Rough figures, taken from calculations and perturbed at random

compound & space group & case & functional & remark & result \\
\hline
B4 ZnO & - & $\mathrm{Li_{i}}$–$\mathrm{Ag_{Zn}}$ & approximate HSE06 hybrid DFT & - & binding energy E$_b$ (Fermi level at the conduction band minimum, isolated defects minus complex) 1.01 eV \\
alpha-quartz SiO2 & P3221 & As on Si's site next to Sn on Si's site & approximate HSE06 hybrid DFT & - & binding energy E$_b$ ($\mathrm{As_{Si}}^{•}$ + $\mathrm{Sn_{Si}}^{×}$ -> ($\mathrm{As_{Si}}$–$\mathrm{Sn_{Si}}$)$^{•}$, isolated defects minus complex) 0.22 eV \\
o-HfO$_2$ & Pca2$_1$ & $\mathrm{Sr_{Hf}}$–$\mathrm{F_{O}}$ & approximate HSE06 hybrid DFT & - & binding energy E$_b$ (Fermi level in the middle of the gap, isolated defects minus complex) 0.8 eV \\
wurtzite GaN & P63mc & Mg on Ga's site next to Si on Ga's site & approximate HSE06 hybrid DFT & - & binding energy E$_b$ (Fermi level at the valence band maximum, isolated defects minus complex) 0.42 eV \\
tungstenite (WS$_2$) & P6$_3$/mmc & $\mathrm{H_{i}}$–$\mathrm{V_{W}}$ & approximate HSE06 hybrid DFT & - & binding energy E$_b$ ($\mathrm{V_{W}}$′′ + $\mathrm{H_{i}}^{•}$ -> ($\mathrm{V_{W}}$–$\mathrm{H_{i}}$)′, isolated defects minus complex) 2.48 eV \\
zinc-blende GaAs & F-43m & Si on As's site next to Te on As's site & approximate HSE06 hybrid DFT & - & binding energy E$_b$ (Fermi level at the valence band maximum, isolated defects minus complex) 0.48 eV \\
Si-I & - & $\mathrm{Se_{Si}}$–$\mathrm{Au_{Si}}$ & approximate HSE06 hybrid DFT & - & binding energy E$_b$ ($\mathrm{Au_{Si}}$′ + $\mathrm{Se_{Si}}^{×}$ -> ($\mathrm{Au_{Si}}$–$\mathrm{Se_{Si}}$)′, isolated defects minus complex) 1.71 eV \\
c-BAs & - & $\mathrm{H_{i}}$–$\mathrm{V_{B}}$ & approximate HSE06 hybrid DFT & - & binding energy E$_b$ ($\mathrm{V_{B}}$′ + $\mathrm{H_{i}}^{×}$ -> ($\mathrm{V_{B}}$–$\mathrm{H_{i}}$)′, isolated defects minus complex) 2.78 eV \\
4H-SiC & - & $\mathrm{F_{i}}$–$\mathrm{F_{i}}$ & approximate HSE06 hybrid DFT & - & binding energy E$_b$ ($\mathrm{F_{i}}$′ + $\mathrm{F_{i}}^{•}$ -> ($\mathrm{F_{i}}$–$\mathrm{F_{i}}$)$^{×}$, isolated defects minus complex) 1.47 eV \\
ZrHfO$_4$ & Pc & $\mathrm{La_{Hf}}$–$\mathrm{Al_{Hf}}$, atomically ordered alloy & approximate HSE06 hybrid DFT & - & binding energy E$_b$ (Fermi level in the middle of the gap, isolated defects minus complex) 0.6 eV \\
α-quartz GeO2 & P3121 & Al on Ge's site next to Si on Ge's site & approximate HSE06 hybrid DFT & - & binding energy E$_b$ ($\mathrm{Al_{Ge}}$′ + $\mathrm{Si_{Ge}}^{×}$ -> ($\mathrm{Al_{Ge}}$–$\mathrm{Si_{Ge}}$)′, isolated defects minus complex) 0.2 eV \\
monoclinic ZrO$_2$ & P2$_1$/c & $\mathrm{Sc_{Zr}}$–$\mathrm{N_{O}}$ & approximate HSE06 hybrid DFT & - & binding energy E$_b$ ($\mathrm{N_{O}}$′ + $\mathrm{Sc_{Zr}}$′ -> ($\mathrm{N_{O}}$–$\mathrm{Sc_{Zr}}$)′′, isolated defects minus complex) -0.07 eV \\
zinc-blende CdTe & - & $\mathrm{P_{Te}}$–$\mathrm{Ag_{Cd}}$ & approximate HSE06 hybrid DFT & the host may rearrange around P_Te(+1) & binding energy E$_b$ ($\mathrm{Ag_{Cd}}^{×}$ + $\mathrm{P_{Te}}^{•}$ + h⁺ -> ($\mathrm{Ag_{Cd}}$–$\mathrm{P_{Te}}$)$^{••}$, isolated defects minus complex) 0.76 eV \\
zinc-blende BN & - & $\mathrm{V_{N}}$–$\mathrm{C_{B}}$ & approximate HSE06 hybrid DFT & C_B–v_N can rearrange into a lower defect; v_N can rearrange into a lower defect & binding energy E$_b$ ($\mathrm{C_{B}}^{•}$ + $\mathrm{V_{N}}^{•}$ -> ($\mathrm{C_{B}}$–$\mathrm{V_{N}}$)$^{••}$, isolated defects minus complex) 0.38 eV \\
C & Fd$\bar{3}$m & $\mathrm{V_{C}}$–$\mathrm{P_{C}}$ & approximate HSE06 hybrid DFT & - & binding energy E$_b$ ($\mathrm{P_{C}}^{•}$ + $\mathrm{V_{C}}^{×}$ -> ($\mathrm{P_{C}}$–$\mathrm{V_{C}}$)$^{•}$, isolated defects minus complex) 3.51 eV \\
hafnon (HfSiO$_4$) & - & $\mathrm{La_{Hf}}$–$\mathrm{B_{Si}}$ & approximate HSE06 hybrid DFT & the host may rearrange around B_Si–La_Hf(+1) & binding energy E$_b$ ($\mathrm{B_{Si}}^{•}$ + $\mathrm{La_{Hf}}^{×}$ -> ($\mathrm{B_{Si}}$–$\mathrm{La_{Hf}}$)$^{•}$, isolated defects minus complex) 1.21 eV \\
CaF$_2$ & Fm$\bar{3}$m & $\mathrm{V_{Ca}}$–$\mathrm{La_{Ca}}$ & approximate HSE06 hybrid DFT & - & binding energy E$_b$ (Fermi level in the middle of the gap, isolated defects minus complex) 0.96 eV \\
θ-Al$_2$O$_3$ & - & $\mathrm{N_{O}}$–$\mathrm{Hf_{Al}}$ & approximate HSE06 hybrid DFT & - & binding energy E$_b$ ($\mathrm{Hf_{Al}}^{×}$ + $\mathrm{N_{O}}$′ -> ($\mathrm{Hf_{Al}}$–$\mathrm{N_{O}}$)′, isolated defects minus complex) -0.06 eV \\
rutile SnO2 & P42/mnm & F on O's site next to a vacancy of Sn & approximate HSE06 hybrid DFT & the host may rearrange around F_O–v_Sn(+1); F_O–v_Sn can rearrange into a lower defect; v_Sn(0) can rearrange into a lower defect; the host may rearrange around v_Sn(0); v_Sn can rearrange into a lower defect & binding energy E$_b$ ($\mathrm{F_{O}}^{•}$ + $\mathrm{V_{Sn}}^{×}$ -> ($\mathrm{F_{O}}$–$\mathrm{V_{Sn}}$)$^{•}$, isolated defects minus complex) 1.22 eV \\
diamond-cubic Ge & Fd$\bar{3}$m & $\mathrm{Li_{i}}$–$\mathrm{V_{Ge}}$ & approximate HSE06 hybrid DFT & the atom fills the vacancy & binding energy E$_b$ (neutral pair from neutral constituents, isolated defects minus complex) 1.44 eV \\
hexagonal La2O3 & P-3m1 & Al on La's site next to Hf on La's site & approximate HSE06 hybrid DFT & the host may rearrange around Al_La–Hf_La(+2) & binding energy E$_b$ ($\mathrm{Al_{La}}^{•}$ + $\mathrm{Hf_{La}}^{•}$ -> ($\mathrm{Al_{La}}$–$\mathrm{Hf_{La}}$)$^{••}$, isolated defects minus complex) 0.16 eV \\
InGaZnO4 & P2/m & Li on Zn's site next to a vacancy of In, an ordered alloy & approximate HSE06 hybrid DFT & Li_Zn–v_In(+1) can rearrange into a lower defect; the host may rearrange around Li_Zn–v_In(+1); a lower state of Li_Zn–v_In(+1) may be missing; Li_Zn–v_In can rearrange into a lower defect; the host may rearrange around v_In(0) & binding energy E$_b$ ($\mathrm{Li_{Zn}}^{•}$ + $\mathrm{V_{In}}^{×}$ -> ($\mathrm{Li_{Zn}}$–$\mathrm{V_{In}}$)$^{•}$, isolated defects minus complex) 1.51 eV \\
β-Ga2O3 & C2/m & Al on Ga's site next to interstitial Ga & approximate HSE06 hybrid DFT & - & binding energy E$_b$ ($\mathrm{Al_{Ga}}^{×}$ + $\mathrm{Ga_{i}}^{•••}$ -> ($\mathrm{Al_{Ga}}$–$\mathrm{Ga_{i}}$)$^{•••}$, isolated defects minus complex) 0.14 eV \\
rock-salt MgO & - & $\mathrm{V_{O}}$–$\mathrm{Ga_{Mg}}$ & approximate HSE06 hybrid DFT & - & binding energy E$_b$ ($\mathrm{Ga_{Mg}}^{•}$ + $\mathrm{V_{O}}^{••}$ -> ($\mathrm{Ga_{Mg}}$–$\mathrm{V_{O}}$)$^{•••}$, isolated defects minus complex) -0.73 eV \\
zinc-blende InP & F$\bar{4}$3m & $\mathrm{V_{In}}$–$\mathrm{Be_{In}}$ & approximate HSE06 hybrid DFT & Be_In–v_In(0) can rearrange into a lower defect; the host may rearrange around Be_In–v_In(0); Be_In–v_In can rearrange into a lower defect; v_In(0) can rearrange into a lower defect; the host may rearrange around v_In(0); v_In can rearrange into a lower defect & binding energy E$_b$ (Fermi level at the valence band maximum, isolated defects minus complex) 1.84 eV \\
bixbyite In2O3 & Ia-3 & Hf on In's site next to Sn on In's site & approximate HSE06 hybrid DFT & - & binding energy E$_b$ ($\mathrm{Hf_{In}}^{•}$ + $\mathrm{Sn_{In}}^{•}$ -> ($\mathrm{Hf_{In}}$–$\mathrm{Sn_{In}}$)$^{••}$, isolated defects minus complex) -0.55 eV \\
2H-MoS2 & P63/mmc & Ta on Mo's site next to a vacancy of Mo & approximate HSE06 hybrid DFT & - & binding energy E$_b$ ($\mathrm{Ta_{Mo}}$′ + $\mathrm{V_{Mo}}^{×}$ -> ($\mathrm{Ta_{Mo}}$–$\mathrm{V_{Mo}}$)′, isolated defects minus complex) 0.64 eV \\